Estimates for ideal, clean interfaces

surrogate r²SCAN+rVV10 run on yttrium hexaboride (111)/Ag3Sn(100) finished: work of separation W_sep = 1.4 J/m^2
surrogate r²SCAN+rVV10 run on CrB-structured tantalum monoboride (101)/indium(101) interface (remark: this method has passed no lab check, and failed one on pairs that react) finished: work of separation W_sep = 2.4 J/m^2
surrogate r²SCAN+rVV10 run on Ti3O(0001)/CoGa3(111) finished: work of separation W_sep = 3.8 J/m^2
surrogate r²SCAN+rVV10 run on Fm-3m HoTe(100) on Fdd2 Sr3As4(110) (remark: this method failed a lab check: work of separation) finished: work of separation W_sep = 0.9 J/m^2
surrogate r²SCAN+rVV10 run on platinum(111)/HoRh(110) finished: work of separation W_sep = 4.1 J/m^2
surrogate r²SCAN+rVV10 run on HfRu(110)/calcium zirconate (100) (remark: this method failed a lab check: work of separation) finished: work of separation W_sep = 2.4 J/m^2
surrogate r²SCAN+rVV10 run on lithium zinc nitride (110)/magnesium selenide (100) finished: work of separation W_sep = 0.8 J/m^2
surrogate r²SCAN+rVV10 run on Nb3B4(001)/Co2AlSi2(0001) finished: work of separation W_sep = 4.4 J/m^2
surrogate r²SCAN+rVV10 run on niobium gallium carbide (10-10)/LaZn(110) finished: work of separation W_sep = 1.9 J/m^2
surrogate r²SCAN+rVV10 run on ilmenite-structured magnesium titanate (10−14)/sodium(110) interface (remark: this method failed a lab check: a work of adhesion's change between two substrates) finished: work of separation W_sep = 0.6 J/m^2
surrogate r²SCAN+rVV10 run on Ba3SnO(100)/lithium cobalt oxide (10-14) (remark: this method failed a lab check: work of separation) finished: work of separation W_sep = 1.5 J/m^2
surrogate r²SCAN+rVV10 run on Co2AlSi2(01-11)/zinc indium selenide (100) (remark: this method failed a lab check: work of separation) finished: work of separation W_sep = 0.9 J/m^2
surrogate r²SCAN+rVV10 run on Pm-3m VTc(110) on C2/m TiO(001) finished: work of separation W_sep = 3.7 J/m^2
surrogate r²SCAN+rVV10 run on P-3m1 Co2AlSi2(0001) on Cmcm Nb2B3(010) finished: work of separation W_sep = 4.3 J/m^2
surrogate r²SCAN+rVV10 run on ruthenium diarsenide (101)/ScPtSb(100) finished: work of separation W_sep = 2.2 J/m^2
surrogate r²SCAN+rVV10 run on zinc thioaluminate (110)/cubic germanium telluride (110) finished: work of separation W_sep = 0.5 J/m^2